Every entry in this file is a machine-learned estimate of what the listed functional would return, not a calculated or measured result. Some random noise has been added.

Modelling the osmium(0001)/β-gallia-type gallium oxide (100) boundary decorated with a sheet density of 5.7e14 chlorine atoms per cm² (remark: not checked against measurements) with estimated r2SCAN, one finds that the relaxed interfacial work of separation is about 0.10 J/m^2.
Estimated r2SCAN bulk-to-interface transfer energy (dopant energy at the best interface site minus that in the semiconductor) for one ruthenium atom in an interstitial position in the interfacial region of silver/germanium(001) (remark: an idealized interface): about -1.6 eV.
For tantalum at an interstitial site at the YRh/silicon(001) interface (remark: an idealized interface), estimated r2SCAN gives the interfacial segregation energy as -2.54 eV.
With the estimated HSE06 functional, the binding energy (positive if they attract) (between neutral defects) for Mo on Ge's site next to Ti on Ge's site in diamond-cubic Ge (Fd-3m) works out to about 0.6 eV.
The entry for a defect pair of indium on the gallium site and selenium on the phosphorus site in 3C-gallium phosphide records the estimated HSE06 pairing energy (positive means attraction) for neutral defects as 1.2 eV.
The estimated r2SCAN value of the relaxed interfacial work of separation for a layer of bismuth(0001) on a substrate of V-terminated vanadium diboride (0001) with 8.9 chlorine atoms per square nanometre sandwiched between them (remark: not checked against measurements) is 0.2 J/m^2.
In estimated HSE06, the binding energy E_b for neutral pair from neutral constituents (positive means attraction) associated with a complex of Ba on the Si site and the Au interstitial in quartz (O2Si) (P3221, trigonal) is about 3.9 eV.
In the case of an interstitial silver atom next to substitutional lithium in diamond cubic silicon, the binding energy of the complex (energy cost of separating the pair) for neutral pair from neutral constituents from estimated HSE06 is 3.38 eV.
The estimated HSE06 number for the association energy (neutral pair from neutral constituents, positive = bound) of interstitial Hf next to interstitial Pd in α-quartz SiO2 (P3221) is about 2.7 eV.
Going by estimated HSE06, the Eb (neutral defects, > 0 is attractive) for Sb_Si-S_Ge in zincblende Si0.5Ge0.5 (an ordered alloy) should be 1.01 eV.
Estimated r2SCAN | N-terminated ditantalum nitride (11-21) coated with calcium(111), with 9.8 carbon atoms per square nanometre at the boundary (remark: not checked against measurements) | relaxed work of separation (impurity left on the energetically preferred surface) | about 0.67 J/m^2
What does estimated HSE06 give for the association energy for neutral defects (positive means attraction) of Na$_{\mathrm{Si}}$–Ag$_{\mathrm{i}}$ in quartz (SiO$_2$) (P3$_2$21, no. 154)? 8.3 eV.
According to estimated HSE06, the E_bind (isolated defects minus complex) for neutral defects for an Ag interstitial neighboring a Mn interstitial in θ-aluminum(III) oxide equals 0.1 eV.
Entry for interstitial silver at the germanium(001) face beneath a layer of a-La0.6Al0.4O1.5 (remark: an idealized interface; a learned potential made the glass): estimated r2SCAN segregation energy (dopant energy at the best interface site minus that inside the semiconductor) = about -1.93 eV.
The estimated HSE06 data give the binding energy (positive if they attract) (between neutral defects) for a pair made of phosphorus at the oxygen position and a gold interstitial in ZnGaInO₄ (P2/m, an ordered alloy) as 0.6 eV.
The estimated r2SCAN value of the dopant segregation energy (best interface site relative to the semiconductor interior, negative if the interface is preferred) for aluminum occupying one Si site at the junction of palladium (fcc) and silicon(110) (remark: an idealized interface) is -1.4 eV.
Note on the gold(001)/tantalum monoboride (101) stack with 10.2 atoms of chlorine per square nanometre between the layers (remark: this method has passed no lab check, and failed one on pairs that react): impurity-modified work of separation with estimated r2SCAN+rVV10 is 0.8 J/m^2.
